Estimates, from a fitted model

Each compound, then its ML-estimated Debye temperature [K]
Ta3Ca | 190
Pd2CuZr | 310
Co4MgLu | 320
LaSr0.56Ba0.44SiO4 | 420
Ta0.26V0.74 | 300
MoSi | 600
LaAl0.7Ni4.3 | 360
Pt2TbSi2C | 300
SnCu2Ti | 280
TaO2Sb | 290
Cr5TiP3 | 570
V21Rb5S23 | 300
SPd2Ge | 230
Fe0.78Co0.22Sb2S4 | 240
As12Cu4Ni | 300
VMg3 | 420
AgCrTe2 | 140
hexagonal Ru2Al9Ba (P6/mmm) | 390
PtAs3Te5 | 180
NbSiNi2 | 300
tetragonal Mn3Sr2P2O2 (I4/mmm) | 310
V2Al0.99Cr0.01C | 680
rhombohedral AsB2Sn (R-3m) | 460
Sr2CuTe0.67W0.33O6 | 400